Output of a DFT surrogate for possibly hypothetical materials (not first-principles results)

compound & space group & system & functional & remark & formation energy with Fermi level in mid gap [eV] \\
\hline
CdZn$_4$O$_5$ & #119 & cobalt incorporated on the cadmium sublattice (Co$_{\mathrm{Cd}}$), in the growth that favours it most & ML-r²SCAN with HSE06 band edges & further charges may be stable & -0.35 \\